Surrogate-model predictions

InGaZnO4 (P2/m), complex of a Ga_In substitution and interstitial Fe, an ordered alloy by estimated HSE06 (remark: shallow levels aren't counted) → transition level above valence band (+3/+2) 0.81 eV
CaF2 (Fm-3m), Re_Ca-V_Ca complex by ML-estimated HSE06 (remark: shallow levels aren't counted) → transition level above valence band (-1/-2) 7.36 eV
wurtzite ZnO, O replacing a Zn atom next to a Ti atom occupying a Zn site by estimated HSE06 (remark: shallow levels aren't counted) → +2/+1 charge-state transition energy above the VBM 1.32 eV
HfO2 (Pca21), N on O's site next to a vacancy of O by surrogate HSE06 → binding energy (positive if they attract) (Fermi level at mid-gap) 0.77 eV
GeO2 (P3121), Pt migration by the interstitial mechanism, α-quartz, charge +1 by ML-r2SCAN → rate-limiting migration barrier 0.65 eV
rock-salt MgO, first-neighbour pair formed by an interstitial Li atom and C at a site normally held by O by ML-estimated HSE06 → binding energy (positive if they attract) (C_O(0) + Li_i(+1) → C_O–Li_i(+1)) 0.28 eV
zincblende ZnS, interstitial vanadium diffusion, 1+ charge state by estimated r2SCAN → migration barrier 1.05 eV
4H-SiC, Te_C-V_Si complex by ML-HSE06 (remark: shallow levels aren't counted) → thermodynamic charge transition level (-1/-2) from the valence band 2.64 eV